Output of a DFT surrogate for real and hypothetical materials:

ML-r2SCAN+rVV10 predicts that orthorhombic In₂Se₂SrTe₂ [Cccm] has a hole mass of 0.65 m_e.

ML-r²SCAN predicts that trigonal LiCa₂MnH₆ (lithium calcium manganese hydride) [P-3m1] has a hole mass of 15.2 m_e.

ML-r²SCAN gives triclinic Sr₅Hf₂N₆ (strontium hafnium nitride) [P-1] a hole mass of 4.4 m_e.

ML-r2SCAN+rVV10 gives triclinic H₂₄N₄₀S₂ [P-1] a hole mass of 15.3 m_e.

ML-r²SCAN gives Mg4ZnAg2SnAu2O10 [P-1] a hole mass of 1.14 m_e.

ML-r²SCAN predicts that rhombohedral SrNb₂V₂O₁₁ (strontium niobium vanadium oxide) [R-3m] has a hole mass of 2.40 m_e.

ML-r²SCAN predicts that monoclinic KMgCuH₄ (potassium magnesium copper hydride) [P2₁/m] has a hole mass of 1.86 m_e.

ML-r²SCAN predicts that rhombohedral Na₃SrMnN₃ (sodium strontium manganese nitride) [R-3] has a hole mass of 8.8 m_e.